Surrogate-model predictions

crystal; theory; remark; work of separation [J/m²]
trigonal ZrTe2(0001)/β-CdUO4(010); ML-estimated r2SCAN+rVV10; this method failed a lab check: work of separation; 0.31
t-HfO2(101)/rhombohedral InSe(0001); ML-estimated r2SCAN+rVV10; -; 0.33
tetragonal Mo5Si3(100)/hexagonal Tb(0001); ML-estimated r2SCAN+rVV10; -; 3.65
cubic YPt3(100)/cubic Co2MnSi(111); ML-estimated r2SCAN+rVV10; -; 4.29